Machine-learning estimates, not calculations

With surrogate r²SCAN+rVV10, we obtain for Pnma LaInO3(001) with an I4/m Ba2CaWO6(112) overlayer a work of separation (WoS) of 2.5 J/m².

Calculations on Pm-3m HfRu(100) with a Pm-3n Nb3Ge(100) overlayer with surrogate r²SCAN+rVV10 yield a work of separation (WoS) of 5.1 J/m².

Calculations on SrO(001) covered by Cr(110) with surrogate r²SCAN+rVV10 (remark: this method failed a lab check: a work of adhesion's change between two substrates) yield an interfacial cleavage energy of 1.2 J/m².

Calculations on Pm-3m LaPd3(111) with a Pnma PtGe(011) overlayer with surrogate r²SCAN+rVV10 yield a work of separation (WoS) of 2.4 J/m².